A (11-20)-oriented surface of YCo2Cu in R3m was studied in ML-r²SCAN, where its work function equals 3.69 eV. A (061)-oriented surface of Tb2Si2Sn in Cmmm was studied in ML-r²SCAN, where its work function equals 3.87 eV. A (0001)-oriented surface of NiTe2 in R-3m was studied in ML-r2SCAN+rVV10, where its work function equals 4.77 eV. A (110)-oriented surface of LaMgRh4 in F-43m was studied in ML-r²SCAN, where its work function equals 3.78 eV.